formula & symmetry & method & electron effective mass in the ab plane [m_e] \\
\hline
ordered K0.125Rb0.875NaZrF6 & I-42m, #121 & ML-DFT-r2SCAN & 14.6 \\
tetragonal potassium calcium niobate & P4/mmm & ML-DFT-r2SCAN & 0.32 \\
trigonal PuMnBaO$_6$ & P-31c & ML-DFT-r2SCAN & 15.5 \\
tetragonal VTaCu$_6$Te$_8$ & P-42m & ML-r2SCAN+rVV10 & 1.61 \\
trigonal ScBaRbCl$_6$ & P-31c & ML-r2SCAN+rVV10 & 27.9 \\
tetragonal Ni$_6$BAs$_5$O$_{20}$ & P-4 & ML-DFT-r2SCAN & 0.58 \\
rhombohedral Bi$_4$AgMg$_4$NaRbK & R-3m & ML-r2SCAN+rVV10 & 0.085 \\
trigonal ordered Na$_{1.5}$Li$_{1.5}$Ca$_2$NiF$_9$ & P-3m1 & ML-r2SCAN+U & 26.0 \\
Ba2MnHfO6 & I4/m & ML-r2SCAN+U & 0.89 \\
tetragonal WIn$_2$O$_6$ & P4$_2$/mnm & ML-DFT-r2SCAN & 0.88 \\
tetragonal ScAg$_2$BO$_4$ & I-4 & ML-DFT-r2SCAN & 0.50 \\
tetragonal Sn$_2$Fe$_3$WP$_6$O$_{24}$ & P4/nmm & ML-r2SCAN+U & 17.0 \\